Surrogate-model predictions

crystal & method & remark & work of separation [J/m²] \\
\hline
cubic YPd$_{3}$(100)/cubic NaF(100) & ML-predicted r2SCAN+rVV10 & this method failed a lab check: work of separation & 0.62 \\
P-3m1 Er2O2Se(0001) on I4/mmm Cs2HgO2(101) & ML-predicted r2SCAN+rVV10 & - & 0.22 \\
cubic Si(110)/rhombohedral RbDyO$_{2}$(0001) & ML-predicted r2SCAN+rVV10 & - & 0.34 \\
I4/mmm NbGa3(001) on Fd-3m ZrMo2(100) & ML-predicted r2SCAN+rVV10 & - & 4.43 \\
W(111) (Im$\bar{3}$m)/cubic GaAs(111)B & ML-predicted r2SCAN+rVV10 & this method failed a lab check: work of separation & 3.25 \\
cubic FeNi$_{3}$(100)/hexagonal Hf(10$\bar{1}$0) & ML-predicted r2SCAN+rVV10 & - & 4.82 \\
Ni(111) bonded to Al-ended Ti$_{2}$AlC(0001) & ML-predicted r2SCAN+rVV10 & this method has passed no lab check, and failed one on pairs that react & 4.46 \\
cubic Au(100)/cubic ScPtSb(100) & ML-predicted r2SCAN+rVV10 & this method failed a lab check: work of separation & 2.25 \\